Surrogate-model predictions

ML-estimated r2SCAN gives Mo on interstitial sites in charge state +2 in zinc-blende ZnTe a migration barrier of 1.03 eV. ML-r2SCAN predicts that vacancy-mediated C_O (V_O partner), q = +2 in garnet Y3Al5O12 has a migration enthalpy of 1.81 eV. estimated r2SCAN predicts that Ta_Ca with a neighbouring V_Ca, q = +1 in CaF2 (Fm-3m) (fluorite-type) has a diffusion barrier of 2.94 eV. ML-predicted r2SCAN predicts that Sb on interstitial sites with charge +3 in rhombohedral LaAlO3 has an energy barrier for diffusion (excluding formation) of 1.67 eV. ML-predicted HSE06 predicts that interstitial Fe diffusion in Al2O3 (R-3c) (corundum, charge +1) has a migration barrier of 2.56 eV. ML-estimated r2SCAN gives C-site Ti with an adjacent C vacancy, q = 0 in C (Fd-3m) (diamond-cubic) a diffusion barrier of 8.21 eV. ML-estimated r2SCAN gives the +1 state of Hf interstitial in zinc-blende BAs a kinetic barrier to long-range diffusion of 2.96 eV. surrogate r2SCAN predicts that Mn on interstitial sites in the +1 charge state in β-Ga2O3 has a kinetic barrier to long-range diffusion of 0.29 eV.